Na$_2$Zn$_3$F$_8$ [No. 12]; ML-r2SCAN+U; highest phonon frequency 486 cm-1
KCeNbO5 [C2/c]; ML-r²SCAN; hole density of states mass 4.8 m_e
ScZr$_2$In [No. 123]; ML-r2SCAN+rVV10; cohesive energy 4.99 eV/atom
Zr$_4$V$_2$Ga$_3$C$_3$ [No. 15]; ML-r²SCAN; interband ε2 (1.25 eV) 26.6
Ta$_2$CdGa$_4$Tc$_2$Sb$_4$S$_9$ [No. 2]; ML-r2SCAN+rVV10; hole density of states mass 1.60 m_e
Ba$_4$NbAs$_4$ [No. 137]; ML-r2SCAN+rVV10; absorption of a small sphere in water (700 to 1350 nm) 2.61 μm²/μm³
Ge$_2$PtCu$_3$ [No. 166]; ML-r²SCAN; cohesive energy 4.23 eV/atom
NaCdBr$_3$ [No. 161]; ML-r2SCAN+rVV10 shifted to the HSE06 gap; direct absorption at 589 nm 0.0 per μm
Fd-3m YNi2(111) on Fm-3m CaS(100), fit 2; ML-r2SCAN+rVV10 with HSE06 band edges (remark: this method failed a lab check); hole barrier 2.98 eV
K2UCO6 [P42/m]; ML-r²SCAN; r2SCAN gap without the coupling 2.39 eV
NiFeCZn [No. 119]; ML-r²SCAN; interband ε2 (3 eV) 13.0
nickel sulfate (NiSO$_4$) [No. 11]; ML-r2SCAN+U; volume 11.1 Å³ per atom